Estimated by a model fitted to DFT

cubic Mg$_2$Sn(111)/hexagonal CdS(0001)A by ML-r2SCAN+rVV10 → work of separation 1 J/m²
fcc Cu(111)/CsCl-type NdHg(100) by ML-r2SCAN+rVV10 → work of separation 2.5 J/m²
interface between CuAu(101) and VC(001) by ML-r2SCAN+rVV10 (remark: this method has passed no lab check, and failed one on pairs that react) → work of separation 2 J/m²
cubic HoTl(111)/hexagonal BeO(10$\bar{1}$0) by ML-r2SCAN+rVV10 (remark: this method failed a lab check: work of separation) → work of separation 1.4 J/m²
tetragonal BaS$_3$(001)/post-perovskite CaPtO$_3$(001) by ML-r2SCAN+rVV10 → work of separation 0.8 J/m²
orthorhombic Nb$_2$C(011)/hexagonal CuAlO$_2$(10$\bar{1}$0) by ML-r2SCAN+rVV10 (remark: this method failed a lab check: work of separation) → work of separation 2.1 J/m²
tetragonal Zr$_3$Te(110)/cubic RbF(100) by ML-r2SCAN+rVV10 (remark: this method failed a lab check: work of separation) → work of separation 0.8 J/m²
Pm-3m ErMg(100) on Pm-3m SrTiO3(100) by ML-r2SCAN+rVV10 (remark: this method failed a lab check: work of separation) → work of separation 3.7 J/m²
hexagonal V$_2$AlC(0001)/monoclinic BiVO$_4$(11$\bar{1}$) by ML-r2SCAN+rVV10 (remark: this method failed a lab check: work of separation) → work of separation 2.8 J/m²
C49 ZrSi$_2$(010)/monoclinic As$_2$Te$_3$(100) by ML-r2SCAN+rVV10 (remark: this method failed a lab check: work of separation) → work of separation 2.2 J/m²
rhombohedral Ti$_2$O$_3$(0001)/cubic YB$_{12}$(111) by ML-r2SCAN+rVV10 → work of separation 2.9 J/m²
fcc Pd(111)/cubic LuMg(110) by ML-r2SCAN+rVV10 → work of separation 4.6 J/m²
pyrite-type CuS$_2$(110)/hexagonal Hf$_5$Ge$_3$(10$\bar{1}$0) by ML-r2SCAN+rVV10 → work of separation 4.5 J/m²
cubic ScAl$_3$(111)/hexagonal Si$_3$N$_4$(10$\bar{1}$0) by ML-r2SCAN+rVV10 (remark: this method failed a lab check: work of separation) → work of separation 2.4 J/m²
oP$_{10}$-CrB$_4$(100)/double perovskite Ca$_3$WO$_6$(10$\bar{1}$) by ML-r2SCAN+rVV10 (remark: this method failed a lab check: work of separation) → work of separation 2.3 J/m²
cubic La(100)/tetragonal WO$_3$(001) by ML-r2SCAN+rVV10 (remark: this method failed a lab check: work of separation) → work of separation 4.2 J/m²